Estimates, from a fitted model

Columns: ML-estimated formation enthalpy [eV/atom]; ML-estimated volume per atom [Å³/atom]
Te2SeO6 is -1.01, 14.9
Al9PrRu3 is -0.58, 16.1
TiN0.372C0.558 (Fm-3m) is -1.37, 10.2
Al5Sn3 is 0.01, 22
BaCa2N2 is -0.88, 21
CaGaGeO4F (C2/c) is -2.68, 11.9
Zr2F is -1.76, 17.5
Zn0.97Hg0.03Te is -0.58, 28